Task: estimate the ML-r²SCAN+rVV10 result for amorphous Ti34.2Mg1.4O53.4N10.9 (remark: a learned potential made the glass).
Answer: Young modulus 144 GPa

Q: What does ML-r²SCAN+rVV10 give for amorphous indium-germanium-antimony (68 at.% In, 16 at.% Ge and 16 at.% Sb) (remark: a learned potential made the glass)?
A: The Young modulus is 41.2 GPa.

Q: What does ML-r²SCAN+rVV10 give for amorphous S65Hf18Zr17 oxide (remark: a learned potential made the glass)?
A: The Young modulus is 59 GPa.

Q: What does ML-r²SCAN+rVV10 give for amorphous Zn-Si-Ta-La-O (cation ratio Zn:Si:Ta:La = 61:18:14:7) (remark: a learned potential made the glass)?
A: The Young modulus is 88 GPa.

Task: estimate the ML-r²SCAN+rVV10 result for amorphous Si-La-P-O (cation ratio Si:La:P = 68:18:14) (remark: a learned potential made the glass).
Answer: Young modulus 61 GPa

Q: What does ML-r²SCAN+rVV10 give for amorphous Zr31.9Al5.2O45.3N17.6 (remark: a learned potential made the glass)?
A: The Young modulus is 149 GPa.

Q: What does ML-r²SCAN+rVV10 give for amorphous Sb30In8Se42S20 (remark: a learned potential made the glass)?
A: The Young modulus is 22.6 GPa.

Q: What does ML-r²SCAN+rVV10 give for amorphous Nb-Hf-O (cation ratio Nb:Hf = 57:43) (remark: a learned potential made the glass)?
A: The Young modulus is 95 GPa.

Task: estimate the ML-r²SCAN+rVV10 result for amorphous B-La-Mg-O (cation ratio B:La:Mg = 59:23:18) (remark: a learned potential made the glass).
Answer: Young modulus 72 GPa

Q: What does ML-r²SCAN+rVV10 give for amorphous Zn-doped SiO2 (21 cation % Zn) (remark: a learned potential made the glass)?
A: The Young modulus is 61 GPa.

Task: estimate the ML-r²SCAN+rVV10 result for amorphous zirconium-manganese (91 at.% Zr and 9 at.% Mn, mass density 2.326 g cm⁻³) (remark: a learned potential made the glass).
Answer: Young modulus 71 GPa

Task: estimate the ML-r²SCAN+rVV10 result for amorphous Si20.8Zr17.7O30.1N31.3 (remark: a learned potential made the glass).
Answer: Young modulus 144 GPa

Q: What does ML-r²SCAN+rVV10 give for amorphous Ge64In36 oxide (remark: a learned potential made the glass)?
A: The Young modulus is 79 GPa.

Task: estimate the ML-r²SCAN+rVV10 result for amorphous La-Hf-O (cation ratio La:Hf = 68:32) (remark: a learned potential made the glass).
Answer: Young modulus 93 GPa

Q: What does ML-r²SCAN+rVV10 give for amorphous Ga-Ti-O (cation ratio Ga:Ti = 54:46) (remark: a learned potential made the glass)?
A: The Young modulus is 113 GPa.

Q: What does ML-r²SCAN+rVV10 give for amorphous Zn60Y30Fe10 oxynitride with 35% N (remark: a learned potential made the glass)?
A: The Young modulus is 99 GPa.

Task: estimate the ML-r²SCAN+rVV10 result for amorphous Mg-Sn-Ge-O (cation ratio Mg:Sn:Ge = 47:38:15) (remark: a learned potential made the glass).
Answer: Young modulus 122 GPa

Q: What does ML-r²SCAN+rVV10 give for amorphous Zr-Y-Mg-B-O (cation ratio Zr:Y:Mg:B = 49:33:13:5) (remark: a learned potential made the glass)?
A: The Young modulus is 127 GPa.

Task: estimate the ML-r²SCAN+rVV10 result for amorphous P4Se84Te12 (remark: a learned potential made the glass).
Answer: Young modulus 12.9 GPa

Task: estimate the ML-r2SCAN result for amorphous Fe83Y6P11 (remark: a learned potential made the glass; the modulus is about 15% above a fully relaxed glass's).
Answer: Young modulus 128 GPa

Task: estimate the ML-r²SCAN+rVV10 result for amorphous Al-Hf-Si-O (cation ratio Al:Hf:Si = 42:38:20) (remark: a learned potential made the glass).
Answer: Young modulus 129 GPa

Task: estimate the ML-r²SCAN+rVV10 result for amorphous manganese-germanium-selenium (21 at.% Mn, 15 at.% Ge and 64 at.% Se) (remark: a learned potential made the glass).
Answer: Young modulus 22.0 GPa

Q: What does ML-r²SCAN+rVV10 give for amorphous tin-selenium-sulfur (33 at.% Sn, 43 at.% Se and 24 at.% S) (remark: a learned potential made the glass)?
A: The Young modulus is 24.9 GPa.

Q: What does ML-r²SCAN+rVV10 give for amorphous Si67B18K15 oxide (remark: a learned potential made the glass)?
A: The Young modulus is 42.1 GPa.

Task: estimate the ML-r²SCAN+rVV10 result for amorphous cobalt-indium-tellurium-selenium (58 at.% Co, 14 at.% In, 18 at.% Te and 10 at.% Se) (remark: a learned potential made the glass).
Answer: Young modulus 62 GPa

Task: estimate the ML-r²SCAN+rVV10 result for amorphous Ge19In22Ga18Te41 (remark: a learned potential made the glass).
Answer: Young modulus 37.2 GPa

Q: What does ML-r2SCAN give for amorphous iron-cobalt-yttrium (61 at.% Fe, 20 at.% Co and 19 at.% Y) (remark: a learned potential made the glass; the modulus is about 15% above a fully relaxed glass's)?
A: The Young modulus is 96 GPa.

Task: estimate the ML-r²SCAN+rVV10 result for amorphous Si58Ca42 oxynitride with 68% N (remark: a learned potential made the glass).
Answer: Young modulus 126 GPa

Q: What does ML-r²SCAN+rVV10 give for amorphous Si23.8Ta11.7O40N24.5 (remark: a learned potential made the glass)?
A: The Young modulus is 121 GPa.

Q: What does ML-r²SCAN+rVV10 give for amorphous tungsten-cobalt (61 at.% W and 39 at.% Co, mass density 2.199 g cm⁻³) (remark: a learned potential made the glass)?
A: The Young modulus is 223 GPa.

Task: estimate the ML-r²SCAN+rVV10 result for amorphous SiC1.538N1.308 (mass density 3.079 g cm⁻³) (remark: a learned potential made the glass).
Answer: Young modulus 320 GPa

Task: estimate the ML-r²SCAN+rVV10 result for amorphous Ti-La-Si-O (cation ratio Ti:La:Si = 65:19:16) (remark: a learned potential made the glass).
Answer: Young modulus 102 GPa